Estimated by a model fitted to DFT

Compound, Theory, Remark, Work of separation [J/m²]
tetragonal Hf₃Te₂(001) covered by Pu2C3-type Y₂C₃(100), estimated r²SCAN+rVV10, -, 1.03
Pb(001)/Ti₂N(110) stack, estimated r²SCAN+rVV10, "this method has passed no lab check, and failed one on pairs that react", 2.15
Cmc21 MoP2(111) on I41md TaP(001), estimated r²SCAN+rVV10, -, 4.39
B2 LiTl(111) covered by antiperovskite Ti₃AlC(111), estimated r²SCAN+rVV10, -, 2.2
orthorhombic PtSi(100) covered by NaCl-type PaN(111), estimated r²SCAN+rVV10, -, 4.37
cubic Cu₃VS₄(100) covered by cubic Cs₂PbCl₆(100), estimated r²SCAN+rVV10, -, 0.49
Pm-3m TiTc(111) on Pnma CaTiO3(010), estimated r²SCAN+rVV10, this method failed a lab check: work of separation, 2.8
body-centered cubic V(110) covered by orthorhombic NiSi(111), estimated r²SCAN+rVV10, -, 5.06
cubic VH₂(111) covered by cubic Mo₃Ga(100), estimated r²SCAN+rVV10, -, 3.17
CsCl-type YAg(111) covered by α-Ti₃AlC₂(0001), estimated r²SCAN+rVV10, -, 3.03
orthorhombic SrSi₆N₈(100) covered by cubic GaN(110), estimated r²SCAN+rVV10, -, 1.66
tetragonal MnIr(112) covered by orthorhombic BaAg₂(011), estimated r²SCAN+rVV10, -, 2.16